Estimated by a model fitted to DFT

At the surrogate r2SCAN+rVV10 level, NdPt₂(110) on a rhombohedral Ga₂O₃(01-12) substrate (remark: this method failed a lab check: work of separation) shows a work of interfacial separation of 2.1 J/m2.

According to surrogate r2SCAN+rVV10, Ni₂In₃(01-11) on an ErSb(100) substrate has a work of interfacial separation of 1.3 J/m2.